ML-hybrid DFT (HSE06) predicts that Na8Gd15MnO32 (C2/m, #12) has an estimated band gap of 1.98 eV. ML-hybrid DFT (HSE06) gives SrCaMg2Si4O12 (Pnma, #62) an estimated band gap of 6.57 eV. ML-hybrid DFT (HSE06) gives C13H19NO7 (P21, #4) an estimated band gap of 5.30 eV. ML-hybrid DFT (HSE06) predicts that LaZn3As3 (Pnma, #62) has an estimated band gap of 0.61 eV. ML-hybrid DFT (HSE06) predicts that Ac2MgSnO6 (P21/c, #14) has an estimated band gap of 5.60 eV. ML-DD-r²SCANH with spin-orbit coupling gives Ca2Mg3TeS4 (I-42d) an estimated band gap of 3.48 eV. ML-hybrid DFT (HSE06) gives Li6H7CdIr2NO (P-1) an estimated band gap of 1.42 eV. ML-hybrid DFT (HSE06) gives RbLuP2O7 (P21/c) an estimated band gap of 6.90 eV. ML-hybrid DFT (HSE06) gives RuTaO5 (P63, #173) an estimated band gap of 1.78 eV. ML-hybrid DFT (HSE06) gives C8Ag12CdN8O4 (P21/c) an estimated band gap of 2.34 eV. ML-HSEsol predicts that Tl7BaTc4I24 (Fmm2, #42) has an estimated band gap of 0.87 eV. ML-hybrid DFT (HSE06) predicts that Ti24Ta2O53 (C2, #5) has an estimated band gap of 3.59 eV. ML-G0W0 with spin-orbit coupling gives PbHf15O32 (P1, #1) an estimated band gap of 4.49 eV. ML-hybrid DFT (HSE06) gives Sn7SiO8(SO4)8 (P-1, #2) an estimated band gap of 5.02 eV. ML-hybrid DFT (HSE06) gives Cs6Be3SnGe2Te4Se8 (Cm, #8) an estimated band gap of 1.97 eV. ML-hybrid DFT (HSE06) gives Ti24Cu21Ni3Sb32 (Amm2, #38) an estimated band gap of 0.00 eV. ML-hybrid DFT (HSE06) gives LiGe2Br5 (I41/amd, #141) an estimated band gap of 2.91 eV. ML-hybrid DFT (HSE06) predicts that CsTlAc2Cl8 (P-3, #147) has an estimated band gap of 5.32 eV. ML-hybrid DFT (HSE06) predicts that C24H26In8 (P-1, #2) has an estimated band gap of 1.65 eV. ML-hybrid DFT (HSE06) gives Na6HgCl8 (Fm-3m, #225) an estimated band gap of 4.09 eV. ML-hybrid DFT (HSE06) gives Ga3Sn(BO3)4 (R32) an estimated band gap of 0.29 eV. ML-HSE06+D3 predicts that Li2SnTe2O (Cmc21, #36) has an estimated band gap of 1.65 eV. ML-hybrid DFT (HSE06) predicts that Ca2La5Sn4Sb6 (P-42c, #112) has an estimated band gap of 0.00 eV. ML-hybrid DFT (HSE06) gives Pb2NiWO6 (C2/m, #12) an estimated band gap of 3.39 eV.